However they are worded, all statements below give machine-learned estimates of the named method's results, not calculations or measurements. Some random noise has been added.

Using estimated r²SCAN, we find that the relaxed film-substrate work of separation for an overlayer of Pd(111) on KTaO3(110) (cubic perovskite type) with Cl at 13.4 atoms per nm² at the buried interface (remark: not checked against measurements) is 0.4 J/m².
Note that the estimated r²SCAN relaxed work of adhesion for NiAl(110) on LaScO3(100) (orthorhombic perovskite type) with 5.5e14 N atoms per square centimetre where the two meet (remark: not checked against measurements) is about 1.71 J/m².
The entry for Sr(111) bonded to N-terminated Ta2N(-12-11) (ε-Fe2N type) with 2.00 ML of C in between (remark: not checked against measurements) records the estimated r²SCAN relaxed separation work as about 1.80 J/m².
The estimated r²SCAN data give the impurity-modified work of separation for the Ca(111)-on-C-terminated WC(0001) (tungsten carbide type) interface carrying S at a coverage of 3/4 ML (remark: not checked against measurements) as 2.6 J/m².
When the Au(001)/NaCl(001) (rock salt type) stack with an amount of C equivalent to 0.56 ML between the layers (remark: this method failed a lab check: a work of adhesion's change between two substrates) is treated with estimated r²SCAN+rVV10, the film-substrate work of separation (including relaxation, with the impurity remaining on the surface where it is more stable) is 0.32 J/m².
Using estimated r²SCAN, we find that the relaxed work of separation (impurity left on the energetically preferred surface) for AgMg(110)/In2O3(110) (bixbyite structure) with a sheet density of 1.2e15 O atoms per cm² between film and substrate (remark: not checked against measurements) is 0.38 J/m².
Based on estimated r²SCAN+rVV10, the film-substrate work of separation (including relaxation, with the impurity remaining on the surface where it is more stable) for the Cu(111)/TiN(110) (rock salt type) interface with 9.5 C atoms per square nanometre (remark: this method has passed no lab check, and failed one on pairs that react) is estimated at 2.2 J/m².
